These calculated values have been blurred a little, so none is exact

| Formula | System | Method | Remark | Neutral complex dissociation energy [eV] |
|---|---|---|---|---|
| monoclinic HfO2 | Li at an interstitial site paired with the Sr_Hf substitutional defect at nearest-neighbour distance | approximate HSE06 | the host may rearrange around Sr_Hf(0) | 5.13 |